Surrogate-model predictions

{"formula": "P63/mmc Ti2AlN(10-10)/Fm-3m Cu(110)", "xc": "ML-predicted r²SCAN+rVV10", "work of separation (WoS) [J/m^2]": 2.11}
{"formula": "P42/mnm MoO2(001) on P4/nmm Ta2Se(001)", "xc": "ML-predicted r²SCAN+rVV10", "work of separation (WoS) [J/m^2]": 1.08}
{"formula": "I4/mmm NbPd3(001)/Im-3m Mo(100)", "xc": "ML-predicted r²SCAN+rVV10", "work of separation (WoS) [J/m^2]": 4.9}
{"formula": "R-3m Bi4Se3(0001) on Fdd2 Sr3P4(010)", "xc": "ML-predicted r²SCAN+rVV10", "remark": "this method failed a lab check: work of separation", "work of separation (WoS) [J/m^2]": 0.51}